Estimates for ideal, clean interfaces

crystal, functional, remark, work of separation [J/m²]
P4₂/nmc Nb₄O₅(100) on F4̄3m Li₂AgSb(110), surrogate r2SCAN+rVV10, this method failed a lab check: work of separation, 2